Surrogate-model predictions

* monoclinic HfO2 (P21/c), Ni on Hf's site next to interstitial vanadium (V, which isn't a vacancy): ML-predicted HSE06 (remark: shallow levels aren't counted) ε(2-/3-) − E_v 5.02 eV